Estimates, from a fitted model

ML-estimated thermal conductivity κ [W/(m K)]:
Zr0.56Ni0.56Pt0.98Sn0.9: 6.6
LaMo6Se8: 1.4
AgTa0.93Nb0.07O3: 2.7
NaCaAs2F13: 1.5
Er4Si3: 1.9
RbNdCdSe3 [No. 63]: 1.0
Co2SiSe4: 2.1
RbYTi2O6: 2.4